ML-r²SCAN+rVV10 with HSE06 band edges gives a film of YMg(100) (Pm-3m) on platinum diphosphide (100) (Pa-3) (remark: this method failed a lab check) a barrier height ΦBn of 1.05 eV. ML-r²SCAN+rVV10 with HSE06 band edges gives a film of niobium diboride (0001) (P6/mmm) on lanthanum fluorosulfide (001) (P4/nmm) (remark: this method failed a lab check) a barrier height ΦBn of -0.26 eV. ML-r²SCAN+rVV10 with HSE06 band edges gives a film of platinum(111) (Fm-3m) on Pb2OClF(001) (Cmme) (remark: this method failed a lab check) a barrier height ΦBn of 1.58 eV. ML-r²SCAN+rVV10 with HSE06 band edges gives a film of YPd3(111) (Pm-3m) on strontium chloride (111) (Fm-3m) (remark: this method failed a lab check) a barrier height ΦBn of 2.33 eV. ML-r²SCAN+rVV10 with HSE06 band edges predicts that a film of Ir3Si(001) (I4/mcm) on BaMg2P2(0001) (P-3m1) (remark: this method failed a lab check) has a barrier height ΦBn of 0.24 eV. ML-r²SCAN+rVV10 with HSE06 band edges predicts that a film of TmTl(100) (Pm-3m) on barium titanate (11-20) (R3m) (remark: this method failed a lab check; 4f levels left out) has a barrier height ΦBn of 0.26 eV. ML-r²SCAN+rVV10 with HSE06 band edges gives a film of pentavanadium trisilicide (110) (I4/mcm) on barium zirconate (100) (Pm-3m) (remark: this method failed a lab check) a barrier height ΦBn of 0.92 eV. ML-r²SCAN+rVV10 with HSE06 band edges gives a film of vanadium monoboride (010) (Cmcm) on titanium dioxide (110) (P4_2/mnm), lattice match 2 (remark: this method failed a lab check) a barrier height ΦBn of 0.42 eV. ML-r²SCAN+rVV10 with HSE06 band edges gives a film of hafnium(0001) (P6_3/mmc) on HgCdTe2(112) (P-4m2) [zincblende (110)] (remark: this method failed a lab check) a barrier height ΦBn of -0.52 eV. ML-r²SCAN+rVV10 with HSE06 band edges predicts that C2/c Ta6S(10-1) on R3m MoS2(0001) (remark: this method failed a lab check) has a barrier height ΦBn of 0.59 eV. ML-r²SCAN+rVV10 with HSE06 band edges gives Fm-3m NiSi2(110) on I-42d ZnSiAs2(110) (remark: this method failed a lab check) a barrier height ΦBn of 0.88 eV. ML-r²SCAN+rVV10 with HSE06 band edges gives a film of aluminum(111) (Fm-3m) on lithium niobate (11-20) (R3c) (remark: this method failed a lab check) a barrier height ΦBn of 0.49 eV. ML-r²SCAN+rVV10 with HSE06 band edges predicts that a film of tantalum arsenide (001) (I4_1md) on sodium hydride (100) (Fm-3m) (remark: this method failed a lab check) has a barrier height ΦBn of 0.70 eV. ML-r²SCAN+rVV10 with HSE06 band edges gives a film of ScNi2(100) (Fd-3m) on alumina(0001) (R-3c) (remark: this method failed a lab check) a barrier height ΦBn of 3.23 eV. ML-r²SCAN+rVV10 with HSE06 band edges predicts that a film of beryllium(0001) (P6_3/mmc) on sodium arsenide (0001) (P6_3/mmc) (remark: this method failed a lab check) has a barrier height ΦBn of 0.51 eV. ML-r²SCAN+rVV10 with HSE06 band edges gives I4/mmm Mn2Au(001) on P21/c La2SiO5(010) (remark: this method failed a lab check) a barrier height ΦBn of 2.02 eV.